crystal  space group  system  theory  remark  result
Fm-3m Rh(111) on C2/m Ga2O3(100)  -  -  ML-r2SCAN+rVV10 with HSE06 band edges  this method failed a lab check  electron injection barrier 0.60 eV
glassy germanium-silicon-selenium (20 at.% Ge, 18 at.% Si and 62 at.% Se)  -  -  an ML model of a learned potential  -  specific mass 3.71 g/cm³
BaSc2Se4  Pnma  (001) surface  ML-r²SCAN  -  specific surface energy 0.60 J m⁻²
ZnAsO2(SeO4)·H2O  P21/c, no. 14  (011) face  ML-r²SCAN  -  specific surface energy 0.33 J m⁻²
glassy Hf-Al-O (cation ratio Hf:Al = 56:44)  -  -  ML-r²SCAN  a learned potential made the glass  static dielectric constant 14.8
trigonal Ti2O(0001) on top of rhombohedral GeTe(11-20)  -  -  ML-r2SCAN+rVV10 with HSE06 band edges  this method failed a lab check  electron injection barrier 0.41 eV
1T-PdTe2(0001)/orthorhombic Ag2GeS3(100) stack  -  -  ML-r2SCAN+rVV10  this method failed a lab check  ideal work of separation (W_sep) 0.34 J m⁻²
Ag2PuSnS4  P2/m  -  ML-r²SCAN  -  intraband plasma frequency 1.61 eV